Estimated by a model fitted to DFT

bulk 2H-MoS2, Sn substituting for Mo paired with Ta in place of one Mo atom; estimated HSE06; binding energy of the complex formed via Sn_Mo(-2) + Ta_Mo(-1) → Sn_Mo–Ta_Mo(-3): -0.89 eV
rhombohedral LaAlO3, nearest-neighbor pair of a Ge atom occupying a La site and Fe substituting for Al; ML-estimated HSE06; stabilization energy of the pair in Fe_Al(-1) + Ge_La(+1) → Fe_Al–Ge_La(0): 0.51 eV
silicon, nearest-neighbour configuration of a single S atom replacing Si and the Ba_Si substitutional defect; surrogate HSE06 (remark: shallow levels aren't counted); thermodynamic charge transition level (+1/0) from the valence band: 0.46 eV
zinc-blende ZnTe, diffusing B interstitials in charge state 0; estimated r2SCAN; migration enthalpy: 0.67 eV